Surrogate-model predictions

{"formula": "LaCuOS(001)/CaCl₂(100) stack", "xc": "ML-predicted r²SCAN+rVV10", "interfacial work of separation [J m-2]": 0.53}
{"formula": "monoclinic BiVO₄(111̄)/Ca₂Si(100) stack", "xc": "ML-predicted r²SCAN+rVV10", "interfacial work of separation [J m-2]": 1.7}
{"formula": "monoclinic MoO₂(100)/Pd₂Si(112̄1) stack", "xc": "ML-predicted r²SCAN+rVV10", "interfacial work of separation [J m-2]": 1.67}
{"formula": "Ni₃Sn₄(201̄)/V₃S(101) stack", "xc": "ML-predicted r²SCAN+rVV10", "interfacial work of separation [J m-2]": 2.76}
{"formula": "Sb(0001)/CaWO₄(001) stack", "xc": "ML-predicted r²SCAN+rVV10", "remark": "this method failed a lab check: work of separation", "interfacial work of separation [J m-2]": 0.31}
{"formula": "TiSe₂(0001)/NbB₂(101̄1) stack", "xc": "ML-predicted r²SCAN+rVV10", "interfacial work of separation [J m-2]": 0.69}
{"formula": "PdTe₂(0001)/Na₃Sb(101̄0) stack", "xc": "ML-predicted r²SCAN+rVV10", "remark": "this method failed a lab check: work of separation", "interfacial work of separation [J m-2]": 0.53}
{"formula": "Pm-3m PaIr3(110) on R-3c AlF3(10-14)", "xc": "ML-predicted r²SCAN+rVV10", "remark": "this method failed a lab check: work of separation", "interfacial work of separation [J m-2]": 1.25}
{"formula": "Ta₂C(0001) with an Y(0001) overlayer", "xc": "ML-predicted r²SCAN+rVV10", "remark": "this method has passed no lab check, and failed one on pairs that react", "interfacial work of separation [J m-2]": 3.38}
{"formula": "TiSi₂(001) [Fddd]/BaCu₂O₂(001) stack", "xc": "ML-predicted r²SCAN+rVV10", "remark": "this method failed a lab check: work of separation", "interfacial work of separation [J m-2]": 2.03}
{"formula": "CaAg(010)/RbLuSe₂(101̄4) stack", "xc": "ML-predicted r²SCAN+rVV10", "remark": "this method failed a lab check: work of separation", "interfacial work of separation [J m-2]": 0.86}
{"formula": "Pna21 BiInO3(010) on P63/mmc WSe2(0001)", "xc": "ML-predicted r²SCAN+rVV10", "interfacial work of separation [J m-2]": 0.37}
{"formula": "Pnma ZrPtGe(100) on P4/nmm Bi2OS2(001)", "xc": "ML-predicted r²SCAN+rVV10", "remark": "this method failed a lab check: work of separation", "interfacial work of separation [J m-2]": 2.86}
{"formula": "P42/mnm MgF2(101) on P-31m SrSb2O6(11-20)", "xc": "ML-predicted r²SCAN+rVV10", "interfacial work of separation [J m-2]": 0.96}
{"formula": "Pd₃Sn(111)/Re(0001) stack", "xc": "ML-predicted r²SCAN+rVV10", "interfacial work of separation [J m-2]": 4.26}
{"formula": "BaNb₄O₆(001)/FeAl₃Si₂(001) stack", "xc": "ML-predicted r²SCAN+rVV10", "interfacial work of separation [J m-2]": 2.27}
{"formula": "TaP(103)/NiGe(101) stack", "xc": "ML-predicted r²SCAN+rVV10", "interfacial work of separation [J m-2]": 3.06}
{"formula": "B-terminated NbB₂(0001) with a Pd(001) overlayer", "xc": "ML-predicted r²SCAN+rVV10", "remark": "this method has passed no lab check, and failed one on pairs that react", "interfacial work of separation [J m-2]": 4.26}
{"formula": "P63/mmc PtSb(10-11) on P4/mmm TaRu(101)", "xc": "ML-predicted r²SCAN+rVV10", "interfacial work of separation [J m-2]": 3.13}
{"formula": "YRh₂(100)/HfS₃(001) stack", "xc": "ML-predicted r²SCAN+rVV10", "remark": "this method failed a lab check: work of separation", "interfacial work of separation [J m-2]": 1.77}
{"formula": "SrNbO₃(010)/Ni₃Sn₄(001) stack", "xc": "ML-predicted r²SCAN+rVV10", "interfacial work of separation [J m-2]": 1.76}
{"formula": "TiAl-terminated Ti₃AlN(001) with a TiN(001) overlayer", "xc": "ML-predicted r²SCAN+rVV10", "remark": "this method has passed no lab check, and failed one on pairs that react", "interfacial work of separation [J m-2]": 2.12}
{"formula": "Pt(111)/Mg(0001) stack", "xc": "ML-predicted r²SCAN+rVV10", "interfacial work of separation [J m-2]": 3.74}
{"formula": "RbH(110)/InGaN₂(100) [wurtzite (11-20)] stack", "xc": "ML-predicted r²SCAN+rVV10", "interfacial work of separation [J m-2]": 1.2}